{"compound": "Fe₃PdAl₄", "space_group": "No. 12", "method": "ML-r2SCAN", "ħω_p [eV]": 2.60}
{"compound": "TiCuZnIn", "space_group": "No. 216", "method": "ML-r2SCAN", "ħω_p [eV]": 3.45}
{"compound": "Ta₂Cu₃NiIr₇Pt", "space_group": "No. 12", "method": "ML-r2SCAN, from the Fermi surface", "average unscreened plasma frequency [eV]": 3.47}
{"compound": "Hf₃O", "space_group": "No. 2", "method": "ML-r2SCAN", "ħω_p [eV]": 2.18}
{"compound": "MgZr₃N₄", "space_group": "No. 65", "method": "ML-r2SCAN", "ħω_p [eV]": 5.66}
{"compound": "InZrSe₂", "space_group": "No. 164", "method": "ML-r2SCAN+rVV10, from the Fermi surface", "average unscreened plasma frequency [eV]": 3.88}
{"compound": "FePdPtGe", "space_group": "No. 119", "method": "ML-r2SCAN", "ħω_p [eV]": 4.82}
{"compound": "NbTcBe4", "space_group": "P4/mmm", "method": "ML-r2SCAN", "ħω_p [eV]": 3.89}
{"compound": "Ca₆AuIn", "space_group": "No. 139", "method": "ML-r2SCAN", "ħω_p [eV]": 3.65}
{"compound": "Ta₅Ru₆Sb", "space_group": "No. 71", "method": "ML-r2SCAN", "ħω_p [eV]": 2.97}
{"compound": "CaAu₂Sn₄", "space_group": "No. 65", "method": "ML-r2SCAN", "ħω_p [eV]": 5.31}
{"compound": "CaTi2CoNiTe9", "space_group": "Cm", "method": "ML-r2SCAN+rVV10", "ħω_p [eV]": 2.16}
{"compound": "Zr4BN2", "space_group": "Cmcm", "method": "ML-r2SCAN, from the Fermi surface", "average unscreened plasma frequency [eV]": 2.83}
{"compound": "Ti6V2Sc", "space_group": "C2/m", "method": "ML-r2SCAN", "ħω_p [eV]": 2.18}
{"compound": "Pd₂AuBi₂", "space_group": "No. 127", "method": "ML-r2SCAN", "ħω_p [eV]": 4.71}
{"compound": "Sc₅InGa₂", "space_group": "No. 140", "method": "ML-r2SCAN", "ħω_p [eV]": 1.68}
{"compound": "SrMgAgIn₂", "space_group": "No. 44", "method": "ML-r2SCAN", "ħω_p [eV]": 5.19}
{"compound": "Ca2RuAgIn", "space_group": "P21/m", "method": "ML-r2SCAN", "ħω_p [eV]": 2.99}
{"compound": "V₁₂P₇", "space_group": "No. 174", "method": "ML-r2SCAN", "ħω_p [eV]": 1.47}
{"compound": "Ni₂Ag₃Ga₂", "space_group": "No. 71", "method": "ML-r2SCAN", "ħω_p [eV]": 5.78}
{"compound": "Rb₂Sc₇Cu₇Sb₁₂", "space_group": "No. 129", "method": "ML-r2SCAN", "ħω_p [eV]": 3.50}
{"compound": "BaPt3Mg4", "space_group": "R-3m", "method": "ML-r2SCAN", "ħω_p [eV]": 4.04}
{"compound": "Sr₂NdGeN", "space_group": "No. 11", "method": "ML-r2SCAN+rVV10", "ħω_p [eV]": 0.33}
{"compound": "Ba₅Cu₂Ga", "space_group": "No. 140", "method": "ML-r2SCAN", "ħω_p [eV]": 1.74}